Machine-learning estimates, not calculations

| Formula | Space group | System | Theory | Rate-limiting migration barrier [eV] |
|---|---|---|---|---|
| ZrO2 | P42/nmc | -1 state of Ga on interstitial sites, tetragonal | ML-predicted r2SCAN | 1.24 |